# Neural-network predictions for known or invented materials (not first-principles results)

| Formula | Symmetry | Case | Theory | Ionization energy [eV] |
|---|---|---|---|---|
| Al2HgO4 (130) | Cmcm, #63 | from the bulk band edges | ML-HSE06 | 6.5 |
| wurtzite-stannite SnMgCu2S4 (120) | - | from the bulk band edges | ML-r²SCAN | 5.1 |
| FeMg4S5 (10-11) | R-3m, #166 | from the bulk band edges | ML-r2SCAN+rVV10 | 4.9 |
| CdSc7Cl12 | R-3 | (31-42) surface, from the bulk band edges | ML-HSE06 | 4.0 |
| ordered Hg0.25Zn0.75Te (110) | Pmn2_1, #31 | from the bulk band edges | ML-r2SCAN+rVV10 | 5.2 |
| CuRa2O2Cl (10-14) | R-3m, #166 | from the bulk band edges | ML-r²SCAN | 3.5 |
| ordered MgSiAs1.5P0.5 (30-1) | C2, #5 | from the bulk band edges | ML-HSE06 | 5.7 |
| HfV2O6 | C2 | (30-2) surface, from the bulk band edges | ML-HSE06 | 7.0 |